These calculated values have been blurred a little, so none is exact

m-HfO2, Sn_Hf substitution paired with Y in place of one Hf atom
functional: approximate HSE06
remark: the host may rearrange around Y_Hf(+1)
fixed-charge binding energy (q = +1): 0.26 eV

4H-SiC, complex of Ge in place of one Si atom and a missing Si atom
functional: approximate HSE06
remark: Ge_Si–v_Si can rearrange into a lower defect
transition level above valence band (-1/-2): 2.56 eV